Q: What does ML-r2SCAN and r2SCAN+rVV10 give for monoclinic AlLiP2S6 (C2/c)?
A: The static dielectric constant is 8.5.